Machine-learning estimates, not calculations

SiC, +3 state of P_i, 3C
functional: ML-predicted r2SCAN
kinetic barrier to long-range diffusion: 2.43 eV

ZrO2 (space group P42/nmc), Ni migration by the interstitial mechanism, tetragonal, charge +2
functional: ML-predicted r2SCAN
migration enthalpy: 2.27 eV